Estimated by a model fitted to DFT

- TaMoN(001) (P4/nmm)/YH₂(111) (Fm-3m): estimated r²SCAN+rVV10 work per unit area to separate the interface into two free surfaces 2 J/m^2
- wurtzite-structured AlN(11−20)–CuPd(110) interface: estimated r²SCAN+rVV10 (remark: this method failed its lab check) reversible work per unit area to separate the interface into two free surfaces 2.2 J/m^2